Estimated by a model fitted to DFT

compound, case, method, "complex binding energy (N_O (q = +3) + vanadium_i (q = +3) ⇌ (N_O-vanadium_i) (q = +6), positive means attraction) [eV]"
cubic In2O3, N atom occupying an O lattice site next to interstitial vanadium, estimated HSE06, -2.2